Estimates from a network trained on simulations for real and hypothetical materials (not calculations)

| Formula | Method | Remark | Formation energy [eV/atom] |
|---|---|---|---|
| melt-quenched amorphous SiC (atomic ratio Si:C = 81:19, density 2.292 g/cm³) | ML-r2SCAN+rVV10 | a learned potential made the glass | 0.30 |